Mg6AuIn [P-6m2], neutral Mg vacancy, Mg-rich by ML-r²SCAN -> formation energy 0.5 eV
AgScF4 [C2/c], neutral Ag vacancy, Ag-rich by ML-r²SCAN -> formation energy 1.0 eV
Ti4VPd intermetallic [C2/m, no. 12], v_V⁰, V-rich regime by ML-r²SCAN -> formation energy 1.9 eV
tin(IV) sulfite (Sn(SO3)2) [Pa-3, no. 205], V_O⁰, O-rich regime by ML-r²SCAN -> formation energy 3.0 eV
gallium borate (GaBO3) [Cmcm, no. 63], V_O⁰, O-rich regime by ML-r²SCAN -> formation energy 5.3 eV
HgZnTeSe [R3m, no. 160], V_Se⁰, Se-rich regime by ML-r2SCAN+rVV10 -> formation energy 1.9 eV
rubidium beryllium tin selenide (Rb2BeSnSe4) [I-4, no. 82], V_Rb⁰, Rb-rich regime by ML-r2SCAN+rVV10 -> formation energy 3.6 eV
dysprosium hafnium silicide (DyHfSi) [P4/nmm, no. 129], V_Hf⁰, Hf-rich regime by ML-r²SCAN -> formation energy 2.8 eV
rhodium iron antimonide (Rh2FeSb) [Fm-3m, no. 225], V_Sb⁰, Sb-rich regime by ML-r2SCAN+rVV10 -> formation energy 1.2 eV
lithium pertechnetate (LiTcO4) [P-1, no. 2], V_O⁰, O-rich regime by ML-r²SCAN -> formation energy 2.9 eV
copper ruthenium oxide (Cu4Ru3O10) [P2_1/c, no. 14], V_O⁰, O-rich regime by ML-r²SCAN -> formation energy 3.0 eV
tantalum selenide (Ta6Se) [C2/c, no. 15], V_Se⁰, Se-rich regime by ML-r²SCAN -> formation energy 3.2 eV
cobalt indium phosphide (Co3In3P4) [Fm-3m, no. 225], V_P⁰, P-rich regime by ML-r2SCAN+rVV10 -> formation energy 1.5 eV
strontium calcium oxide (SrCa2O3) [Fddd, no. 70], V_O⁰, O-rich regime by ML-r²SCAN -> formation energy 7.1 eV
dicobalt carbide (Co2C) [R-3m, no. 166], V_C⁰, C-rich regime by ML-r2SCAN+rVV10 -> formation energy 0.3 eV
SrCu2 [I4/mmm], neutral Cu vacancy, Cu-rich by ML-r²SCAN -> formation energy 0.3 eV